Estimated by a model fitted to DFT

crystal & symmetry & system & functional & result \\
\hline
zinc-blende GeSi & - & nearest-neighbor $\mathrm{H_{Si}}$–$\mathrm{H_{i}}$ pair, alloy with ordered site occupancy & surrogate hybrid DFT (HSE06) & binding energy for neutral defects (positive = bound) 2.44 eV \\
alpha-alumina & - & nearest-neighbor $\mathrm{Li_{Al}}$–$\mathrm{S_{O}}$ pair & ML-estimated hybrid DFT (HSE06) & binding energy for $\mathrm{Li_{Al}}^{-2}$ + $\mathrm{S_{O}}^{+2}$ → ($\mathrm{Li_{Al}}$-$\mathrm{S_{O}}$)$^{0}$ (positive = bound) 2.82 eV \\
IGZO & P2/m & nearest-neighbor $\mathrm{Ge_{Ga}}$–$\mathrm{W_{Ga}}$ pair, alloy with ordered site occupancy & ML-estimated hybrid DFT (HSE06) & binding energy for neutral defects (positive = bound) -0.34 eV \\
monoclinic hafnium oxide & P2$_1$/c & nearest-neighbor $\mathrm{B_{Hf}}$–$\mathrm{Na_{Hf}}$ pair & ML-predicted hybrid DFT (HSE06) & binding energy for Fermi energy at the conduction band edge (positive = bound) -0.47 eV \\